Machine-learning estimates, not calculations

Fm-3m ThSe(100) on Fm-3m NaF(100) | estimated r²SCAN+rVV10 (remark: this method failed a lab check: work of separation) | ideal work of separation: 0.3 J m-2
Pt3Ge2(001) [Pnma] on top of AcH2(111) [Fm-3m] | estimated r²SCAN+rVV10 | ideal work of separation: 1.9 J m-2